NiPtSr (space group P-6m2) was studied in ML-r2SCAN, where its bare plasma frequency ωpl equals 2.88 eV.
Within ML-r2SCAN, CuIn3Sr2 (space group Cm) is found to have a bare plasma frequency ωpl of 3.39 eV.
AlPd4Sr3 (space group R-3m) was studied in ML-r2SCAN, where its bare plasma frequency ωpl equals 3.83 eV.
Within ML-r2SCAN, Ag2AmPSe4 (space group I222) is found to have a bare plasma frequency ωpl of 0.48 eV.
Within ML-r2SCAN, Ag6Au6Ba9Ca12Sn13 (space group Im-3) is found to have a bare plasma frequency ωpl of 1.48 eV.
Within ML-r2SCAN, Ba5Ga3Ni3Sr6 (space group Ima2) is found to have a bare plasma frequency ωpl of 1.42 eV.
AsLa2Sn (space group Cmcm) was studied in ML-r2SCAN+rVV10, where its bare plasma frequency ωpl equals 2.32 eV.
Within ML-r2SCAN, CCrMn2Si (space group Cmcm) is found to have a bare plasma frequency ωpl of 2.33 eV.
Zr18Sc4CuAg3Au4 (space group I-4m2) was studied in ML-r2SCAN, where its bare plasma frequency ωpl equals 2.00 eV.
Within ML-r2SCAN, Al4InNbNiPd12Zr (space group Aea2) is found to have a bare plasma frequency ωpl of 2.92 eV.
IrYZr (space group P4/nmm) was studied in ML-r2SCAN, where its bare plasma frequency ωpl equals 3.93 eV.
Within ML-r2SCAN, MgIrSn2 (space group Cmcm) is found to have a bare plasma frequency ωpl of 4.08 eV.